Approximate values: calculated results with some random noise added.

Within the approximate PBE0 approximation, the transition level ε(+/0) measured from the VBM for the In(Hf) defect in ferroelectric orthorhombic hafnium dioxide (remark: the host may rearrange around In_Hf(+1)) takes the value about 0.56 eV.
Applied to the V(Zr)–H(i) center in ordered Hf0.5Zr0.5O2 (Pc, atomically ordered alloy) (remark: v_Zr–H_i(-5) may not be converged), approximate r2SCAN gives the transition level ε(3-/5-) measured from the VBM as about 3.94 eV.
Q: What is the approximate r2SCAN transition level ε(-/2-) measured from the VBM for Be on B's site next to Be on B's site in cubic BAs (F-43m)? A: 0.5 eV.
Method: approximate HSE06; property: transition level ε(2-/3-) measured from the VBM; structure: the V(C)–V(Si) center in 4H-silicon carbide; value: about 3.54 eV.
Approximate HSE06 predicts the transition level ε(+/0) measured from the VBM for the C(Si)–F(O) center in low quartz (silicon dioxide) to be about 5.29 eV.
If you need the transition level ε(-/2-) measured from the VBM for the N(O)–Zn(Ga) center in InGaZnO4 (IGZO) (P2/m, atomically ordered alloy), approximate HSE06 gives 2.65 eV.
Evaluating the transition level ε(+/0) measured from the VBM for the P(Si)–Ti(Si) center in 4H-silicon carbide with approximate HSE06 gives about 2.34 eV.
